The following values are all machine-learning estimates of the named functional's results, rather than calculations or measurements. Some random noise has been added.

The table lists the estimated HSE06 binding energy (neutral pair relative to its separate neutral parts, positive if bound) for an interstitial Nb atom next to Nb occupying one Ge site in SiGe as 1.6 eV.
The predicted pair dissociation energy (energy needed to split the neutral pair into isolated neutral defects) for interstitial Fe next to N on a host lattice site in Ge (Fd-3m), using estimated HSE06, is about 2.8 eV.
If estimated HSE06 is used for the first-neighbour pair formed by one Sc atom in an interstitial position and a single S interstitial in silicon, the resulting complex binding energy (sum of the two neutral formation energies minus that of the neutral pair) is about 1.5 eV.
Based on estimated HSE06, the pair binding strength (energy by which the neutral pair lies below its separate neutral constituents) for silicon containing the Sr-on-Si substitution and a substitutional Nb atom as nearest neighbours is estimated at about 3.5 eV.
